Estimated by a model fitted to DFT

At the ML-predicted r2SCAN+rVV10 level, a Cu(001)/PtSi(111) stack (remark: this method has passed no lab check, and failed one on pairs that react) shows a W_sep of 2.94 J/m².
At the ML-predicted r2SCAN+rVV10 level, Pb(001) on YTaO4(−111) (M′-fergusonite structure) (remark: this method failed a lab check: a work of adhesion's change between two substrates) shows a W_sep of 0.37 J/m².
At the ML-predicted r2SCAN+rVV10 level, Pm-3m NbIr3(100) on P-4m2 AlGaAs2(100) [zincblende (110)] (remark: this method failed a lab check: work of separation) shows a W_sep of 3.49 J/m².
According to ML-predicted r2SCAN+rVV10, Pm-3m TiRu(100) on a Pm-3m ErMg(110) substrate has a W_sep of 3.92 J/m².
At the ML-predicted r2SCAN+rVV10 level, Pnma IrGe(001) on a P4/nmm InBi(001) substrate shows a W_sep of 1.39 J/m².
At the ML-predicted r2SCAN+rVV10 level, C2/m NbTe2(20-1) on a P21/m V2O5(001) substrate (remark: this method failed a lab check: work of separation) shows a W_sep of 0.32 J/m².
At the ML-predicted r2SCAN+rVV10 level, Pm-3m Ti3InN(110) on a R-3c AlF3(10-14) substrate (remark: this method failed a lab check: work of separation) shows a W_sep of 1.26 J/m².
According to ML-predicted r2SCAN+rVV10, Pm-3m HoHg(110) on a Pnma Ru2Si(010) substrate has a W_sep of 3.18 J/m².
According to ML-predicted r2SCAN+rVV10, P213 RhSi(100) on a R-3m NaTlO2(10-14) substrate (remark: this method failed a lab check: work of separation) has a W_sep of 1.92 J/m².
According to ML-predicted r2SCAN+rVV10, R-3m LiPb(10-11) on P42/n Zr3Ge(100) has a W_sep of 2.12 J/m².
According to ML-predicted r2SCAN+rVV10, Fm-3m La(110) on a Fm-3m CaS(100) substrate (remark: this method failed a lab check: work of separation) has a W_sep of 0.96 J/m².
According to ML-predicted r2SCAN+rVV10, P63/mmc NiAs(10-10) on I4/mmm Sr2TiO4(110) (remark: this method failed a lab check: work of separation) has a W_sep of 0.45 J/m².
At the ML-predicted r2SCAN+rVV10 level, Pm-3m TiRe(110) on I4/mmm PbF4(001) (remark: this method failed a lab check: work of separation) shows a W_sep of 5.89 J/m².
According to ML-predicted r2SCAN+rVV10, Fm-3m TaC(100) on a P63/mmc Ta3AlC2(0001) substrate has a W_sep of 3.96 J/m².
According to ML-predicted r2SCAN+rVV10, Cmcm ScSi(001) on a P6/mmm SrAg5(11-21) substrate has a W_sep of 1.75 J/m².
According to ML-predicted r2SCAN+rVV10, I-4 Zr3Te(100) on a Pm-3m PdCu3(100) substrate has a W_sep of 3.04 J/m².
At the ML-predicted r2SCAN+rVV10 level, P21/m TaSe3(001) on a P63/mmc PdTe(10-10) substrate shows a W_sep of 0.4 J/m².
At the ML-predicted r2SCAN+rVV10 level, Ia-3 Dy2O3(110) on a Cmcm NaAlF4(010) substrate shows a W_sep of 1.42 J/m².
According to ML-predicted r2SCAN+rVV10, Pm-3n V3Ge(100) on a Fm-3m NdSe(100) substrate has a W_sep of 1.98 J/m².
According to ML-predicted r2SCAN+rVV10, Pnma SrCO3(101) on a Fm-3m CaO(100) substrate has a W_sep of 0.58 J/m².
At the ML-predicted r2SCAN+rVV10 level, R-3 MgPdF6(11-20) on an Imma Zn2SnO4(001) [spinel (100)] substrate shows a W_sep of 1.13 J/m².
According to ML-predicted r2SCAN+rVV10, Fm-3m LiBr(100) on a P63/mmc BaAgP(10-10) substrate has a W_sep of 0.39 J/m².
At the ML-predicted r2SCAN+rVV10 level, P63/mmc Ti(10-11) on a Fm-3m NaBr(100) substrate (remark: this method failed a lab check: work of separation) shows a W_sep of 0.55 J/m².
At the ML-predicted r2SCAN+rVV10 level, Im-3m Na(110) on a P63/mmc MnBi(10-10) substrate shows a W_sep of 1.06 J/m².